{"formula": "interface of PbHfO3 with KTaO3 on PbHfO3(001)", "xc": "an ML model of a dielectric-dependent hybrid with spin–orbit coupling", "remark": "this method failed a lab check", "hole barrier from the first layer into the second [eV]": 0.7}
{"formula": "NdPdBi (110)/ZnP2 (001), lattice match 2", "xc": "ML-r2SCAN+rVV10", "remark": "this method failed a lab check", "work of separation [J/m²]": 1.1}
{"formula": "C10H7Br5O", "sg": "P-1", "xc": "ML-r2SCAN+rVV10", "mean electron effective mass [m_e]": 4}
{"formula": "K5As3O10", "sg": "C2", "xc": "ML-r²SCAN", "shear modulus [GPa]": 14}
{"formula": "CdGa4Sb4S", "sg": "I-4", "xc": "ML-r2SCANh", "remark": "without LO-TO splitting", "highest zone-center phonon frequency [cm-1]": 293}
{"formula": "SrMg2ZnF8", "sg": "Cmmm", "xc": "ML-HSE", "estimated band gap [eV]": 7.8}
{"formula": "film of TiAl3 on InAs (110)", "xc": "ML-r2SCAN with HSE06 band edges", "remark": "this method failed a lab check", "electron barrier [eV]": -0.5}
{"formula": "non-crystalline Sn18Ge12.8Zn3.8O65.4", "xc": "ML-r2SCAN with HSE06's shift", "remark": "a learned potential made the glass; this method failed a lab check", "estimated Tauc gap [eV]": 2.7}
{"formula": "NiIr6In5", "sg": "Cmmm", "xc": "ML-r²SCAN", "plasma frequency [eV]": 3.8}
{"formula": "Ti15Mo6Al7", "sg": "P2/m", "xc": "ML-r²SCAN", "estimated band gap [eV]": 0.0}
{"formula": "Sc5Sn3 on 3C-SiC(001)", "xc": "ML-r2SCAN with HSE06 band edges", "remark": "this method failed a lab check", "electron barrier [eV]": 0.3}
{"formula": "Sr6Li2Nb3N3O11", "sg": "P1", "xc": "ML-r²SCAN", "shear modulus [GPa]": 60}
{"formula": "non-crystalline Zn14.5Si13.4W5.8Sn2.5O63.8", "xc": "ML-r2SCAN with HSE06's shift", "remark": "a learned potential made the glass; this method failed a lab check", "estimated Tauc gap [eV]": 4.4}
{"formula": "Li2Mg3TeAs2Se6", "sg": "P-1", "case": "(101) surface", "xc": "ML-r²SCAN", "ionization energy [eV]": 5.3}
{"formula": "Ca4Rh3Ag16", "sg": "P4/mmm", "xc": "ML-r²SCAN", "estimated band gap [eV]": 0.0}
{"formula": "strontium difluoride", "sg": "P4/nmm", "case": "(100) surface, from the bulk band edges", "xc": "ML-r²SCAN", "ionization energy [eV]": 7.4}
{"formula": "W2C (010)/cubic C (110), lattice match 3", "xc": "ML-r2SCAN+rVV10", "remark": "this method failed a lab check", "work of separation [J/m²]": 5.1}
{"formula": "LaMn2SbO8", "sg": "Cmmm", "xc": "ML-r²SCAN", "shear modulus [GPa]": 81}
{"formula": "AlCa/ZrO2 interface", "xc": "ML-r²SCAN", "remark": "a learned potential made the glass", "unrelaxed work of separation [J/m²]": 2.7}
{"formula": "LaReNi", "sg": "P-62m", "xc": "ML-r²SCAN", "estimated band gap [eV]": 0.0}
{"formula": "Y4Zn4Fe3Te12Ru", "sg": "P2_1/m", "case": "(001) surface", "xc": "ML-r²SCAN", "surface energy [J/m2]": 0.3}
{"formula": "CuZnAs", "sg": "F-43m", "xc": "ML-r²SCAN", "bulk modulus [GPa]": 98}
{"formula": "TiMg", "sg": "P-31m", "case": "(2-1-11) surface", "xc": "ML-r²SCAN", "surface energy [J/m2]": 1.3}
{"formula": "interface of In0.375Al0.3125Ga0.3125P with AlxGa1−xAs (x = 0.25) on Ge(001)", "xc": "ML-HSE06 with spin–orbit coupling", "remark": "this method failed a lab check", "electron barrier from the first layer into the second [eV]": 0.0}